Machine-learning estimates, not calculations

1. R-3m RbTmS2(0001) on R-3m Ba2NF(01-12): ML-r²SCAN+rVV10 work of separation 1.34 J/m²
2. body-centered cubic W(110) deposited on MgS(100): ML-r²SCAN+rVV10 (remark: this method failed a lab check: work of separation) work of separation 1.33 J/m²